According to ML-DFT-r2SCAN, Ag and Mg on each other's sites in silver magnesium sulfide (AgMg₁₅S₁₆) in I4/mmm (charge: 0) has a total energy change on exchanging the positions of two nearby atoms of 0.14 eV.
According to ML-DFT-HSE06, scandium zirconium nitride (Sc₂Zr₃N₄) in P3̄m1 has an estimated VBM–CBM gap of 0.00 eV.
According to ML-DFT-r2SCAN, the (201) surface of Hf3P in C2 has a WF of 3.58 eV.
According to ML-DFT-r2SCAN, Hf2Zn6Ga6AgBi in R3m has a formation energy from the elements of -0.13 eV per atom.